# Values estimated by a neural network for real and hypothetical materials

We ran an ML model of a dielectric-dependent hybrid + spin-orbit coupling on KNb$_x$Sb$_{1-x}$O$_3$ (x = 0.75)/Ba$_x$Ca$_{1-x}$GeO$_3$ (x = 0.5), (001) orientation, at the in-plane lattice constant of SrTiO$_3$ (remark: this method failed a lab check) and found that its electron barrier from the first layer into the second is -0.94 eV. We ran ML-r2SCAN on BiGa$_4$Na (space group C2/m) and found that its plasma frequency is 4.51 eV. We ran ML-r2SCAN+rVV10 on PuLiNa$_2$Rb$_5$I$_9$Br$_2$ (space group R3) and found that its estimated band gap is 1.18 eV. We ran ML-r2SCANh on Bi2Te2O5(TeO3)2 (space group P21/c) and found that its electronic permittivity is 4.67.